ML-r²SCAN+rVV10 gives monolayer GeSe on NbN(100) an unrelaxed work of separation W_sep of 1.57 J/m².

ML-r²SCAN+rVV10 gives ZrSiS/ML MoSSe (Se side down) an unrelaxed work of separation W_sep of 0.30 J/m².

ML-r²SCAN+rVV10 predicts that Mo(111)/ML TiS₃ has an unrelaxed work of separation W_sep of 5.39 J/m².

ML-r²SCAN+rVV10 gives ZrSiSe/ML phosphorene an unrelaxed work of separation W_sep of 0.30 J/m².

ML-r²SCAN+rVV10 predicts that TiTe₂/ML ZrSe₃ has an unrelaxed work of separation W_sep of 0.28 J/m².

ML-r²SCAN+rVV10 gives Ag(110)/ML GaSe an unrelaxed work of separation W_sep of 0.53 J/m².

ML-r²SCAN+rVV10 predicts that Cu₃Au(111)/ML h-BN has an unrelaxed work of separation W_sep of 0.41 J/m².

ML-r²SCAN+rVV10 gives TaN(100)/ML GaS an unrelaxed work of separation W_sep of 2.09 J/m².

ML-r²SCAN+rVV10 gives Td-MoTe₂/ML α-In₂Se₃ (tetrahedral In down) an unrelaxed work of separation W_sep of 0.24 J/m².

ML-r²SCAN+rVV10 gives TaC(100)/ML SnSe an unrelaxed work of separation W_sep of 0.85 J/m².

ML-r²SCAN+rVV10 gives RuO₂(110)/ML GaSe an unrelaxed work of separation W_sep of 0.35 J/m².

ML-r²SCAN+rVV10 predicts that Rh(100)/ML GaS has an unrelaxed work of separation W_sep of 1.46 J/m².

ML-r²SCAN+rVV10 predicts that VTe₂/ML BiOCl has an unrelaxed work of separation W_sep of 0.22 J/m².

ML-r²SCAN+rVV10 predicts that monolayer SnS2 on W(110) has an unrelaxed work of separation W_sep of 7.60 J/m².

ML-r²SCAN+rVV10 gives PdTe₂/ML Bi₂Se₃ an unrelaxed work of separation W_sep of 0.30 J/m².

ML-r²SCAN+rVV10 gives Os(0001)/ML ZrSe₂ an unrelaxed work of separation W_sep of 1.47 J/m².